These calculated values have been blurred a little, so none is exact

1. IGZO (InGaZnO4) [P2/m, No. 10], complex formed by a vacancy on the In sublattice and substitutional Si on the Ga site, ordered alloy: approximate HSE06 (remark: Si_Ga–v_In(+1) can rearrange into a lower defect; the host may rearrange around Si_Ga–v_In(+1); Si_Ga–v_In can rearrange into a lower defect) (+1/-1) thermodynamic transition level below the conduction band edge 1.57 eV
2. polar orthorhombic hafnium oxide [Pca2_1, No. 29], complex formed by substitutional Zr on the Hf site and substitutional F on the O site: approximate HSE06 (+1/0) thermodynamic transition level below the conduction band edge 1.1 eV
3. 4H-SiC [P63mc], Be on Si's site next to Sc on Si's site: approximate HSE06 (remark: Be_Si–Sc_Si(+1) can rearrange into a lower defect; Be_Si–Sc_Si can rearrange into a lower defect) (+1/0) thermodynamic transition level below the conduction band edge 2.71 eV
4. 2H-molybdenum disulfide, complex formed by a vacancy on the Mo sublattice and substitutional Re on the Mo site: approximate HSE06 (0/-1) thermodynamic transition level below the conduction band edge 1.63 eV
5. silicon (Si), complex formed by an interstitial N atom and substitutional As: approximate HSE06 (+2/0) thermodynamic transition level below the conduction band edge 1.45 eV
6. magnesium oxide (MgO), vacancy on the O sublattice: approximate HSE06 (+2/+1) thermodynamic transition level below the conduction band edge 3.5 eV
7. gallium nitride (GaN), complex formed by substitutional Fe on the Ga site and substitutional F on the N site: approximate HSE06 (+2/+1) thermodynamic transition level below the conduction band edge 2.12 eV
8. CuAu-I ordered InGaAs2, complex formed by a vacancy on the In sublattice and substitutional S on the As site, ordered alloy: approximate HSE06 (-1/-2) thermodynamic transition level below the conduction band edge -0.21 eV